formula; symmetry; method; predicted least direct gap with spin-orbit coupling [eV]
K₃SiNO₃F₆; P6₃/mmc; ML-GW (G0W0@r²SCAN); 7.96
GaPd₂Nb₂Sb; I4̄2d; ML-DFT-HSE06; 0.70
ZrSiTe₃Se; Cmc2₁; ML-r²SCAN+rVV10; 0.59
N6H6O6U; Pnnm; ML-r²SCAN+rVV10; 2.15